# Properties predicted by machine learning for possibly hypothetical materials

formula	symmetry	functional	remark	result
CsHgSb	I4/mmm	ML-r2SCAN meta-GGA	-	electronic part of the relative permittivity at the r²SCAN level 8.6
Sr$_{0.5}$Ca$_{0.5}$TiO$_3$/strontium titanate heterostructure, pseudomorphic on SrTiO$_3$(001)	-	an ML model of a dielectric-dependent hybrid+SOC	this method failed a lab check	conduction band discontinuity ΔE$_c$ (positive if higher in SrTiO$_3$) -0.09 eV